Surrogate-model predictions

NbIr3 (111)/Ir (111) / ML-predicted r2SCAN+rVV10 / work of separation per unit area 6.05 J/m²
TlBiTe2 (0001)/BaMg2P2 (0001) / ML-predicted r2SCAN+rVV10 / work of separation per unit area 0.46 J/m²